Machine-learning estimates, not calculations

formula, symmetry, system, method, remark, result
4H-SiC, -, defect pair of a Be dopant on a C site and a Mo dopant on a Si site, surrogate HSE06, -, E_bind for neutral pair from neutral constituents (positive if bound) 3.36 eV
zincblende SiGe, F-43m, "defect pair of a Sn dopant on a Si site and an interstitial N atom, ordered alloy structure", ML-predicted HSE06, -, "E_bind for p-type limit, E_F = E_v (positive if bound) 0.13 eV"
m-HfO2, -, defect pair of a Cu dopant on a Hf site and a N dopant on an O site, ML-HSE06, shallow levels aren't counted, (2+/1+) thermodynamic transition level above the valence band edge 1.8 eV
rutile TiO2, -, defect pair of a C dopant on an O site and an interstitial Be atom, ML-predicted HSE06, shallow levels aren't counted, (6+/2+) thermodynamic transition level above the valence band edge 2.45 eV
monoclinic ZrO2, -, defect pair of a Sc dopant on a Zr site and an interstitial K atom, ML-HSE06, -, E_bind for neutral pair from neutral constituents (positive if bound) 5.07 eV
α-quartz SiO2, P3221, interstitial C next to interstitial Si, surrogate HSE06, -, E_bind for (C_i–Si_i) (q = +1) formed from C_i (q = 0) + Si_i (q = +1) (positive if bound) 4.5 eV
Ge, -, defect pair of a substitutional C atom and a substitutional Te atom, ML-predicted HSE06, -, E_bind for neutral pair from neutral constituents (positive if bound) 0.42 eV
InP, -, defect pair of a Ga dopant on a P site and a La dopant on an In site, estimated HSE06, shallow levels aren't counted, (1+/0) thermodynamic transition level above the valence band edge 0.6 eV
α-Al2O3, R-3c, Hf on Al's site next to interstitial Be, surrogate HSE06, -, E_bind for (Hf_Al–Be_i) (q = 0) formed from Hf_Al (q = 0) + Be_i (q = 0) (positive if bound) 1.51 eV
Si, -, defect pair of a substitutional P atom and an interstitial Fe atom, ML-predicted HSE06, -, E_bind for E_F = E_v + E_g/2 (positive if bound) -0.18 eV
GaN, -, defect pair of a P dopant on a N site and an interstitial Ni atom, estimated HSE06, -, E_bind for (P_N–Ni_i) (q = 0) formed from P_N (q = 0) + Ni_i (q = 0) (positive if bound) 0.26 eV
α-quartz GeO2, P3121, C on O's site next to Mn on Ge's site, ML-estimated HSE06, -, E_bind for (C_O–Mn_Ge) (q = -1) formed from C_O (q = 0) + Mn_Ge (q = -1) (positive if bound) 0.79 eV
monoclinic Ga2O3, -, defect pair of an interstitial H atom and an interstitial Li atom, surrogate HSE06, -, E_bind for neutral pair from neutral constituents (positive if bound) 0.03 eV
ZnO, -, defect pair of an Al dopant on a Zn site and an interstitial Fe atom, ML-predicted HSE06, shallow levels aren't counted, (2+/1+) thermodynamic transition level above the valence band edge 1.94 eV
HfZrO4, Pc, "defect pair of an In dopant on a Zr site and an interstitial Na atom, ordered alloy structure", estimated HSE06, shallow levels aren't counted, (0/2-) thermodynamic transition level above the valence band edge 5.37 eV
bixbyite In2O3, -, defect pair of a Mg dopant on an In site and a Na dopant on an In site, ML-estimated HSE06, shallow levels aren't counted, (1-/2-) thermodynamic transition level above the valence band edge 1.55 eV